Estimates, from a fitted model

For each compound: ML-estimated refraction index; ML-estimated Debye temperature Θ_D [K]
Cu2Sc2Mo4O13 is 2.84 449
Tl5Sn6MoI21 is 2.87 106
LuScO3 (lutetium scandate) is 2.08 492
Na2O4SiSr is 1.62 460
H12K2O14Se2Zn is 1.51 300
GdInS3 is 2.80 264
Sn0.589Mn0.292Sr0.1071Fe0.0119F2 is 1.66 234
Cl6GeH8N2 is 1.64 243
Ga2Hg8Se11 is 2.95 156
Cd2HgSe3 is 2.64 166
CuO4P2 is 1.69 325
Br0.8Cl1.2Cu is 2.32 156
Zn0.986Se0.0453Te0.7097Sb0.259 is 3.00 237
MnClF is 1.64 302
CrRb2Te4 is 3.03 121
F4RbYb is 1.41 278
BiSeBr0.69Cl0.31 is 3.15 140
PbZr0.62Ti0.38O3 is 2.47 311
ClF5O2Rb2Tc (space group Cmcm, #63) is 1.61 163
SrH2CClO3 is 1.65 341
Mn0.38Sr0.3007Ca0.0093Ba0.31F2 is 1.48 320
Lu0.9985Nd0.0015AlO3 is 1.96 581
F3H4NNi (space group Pm-3m, #221) is 1.49 461
C2KO6Sc (space group C2/c, #15) is 1.65 443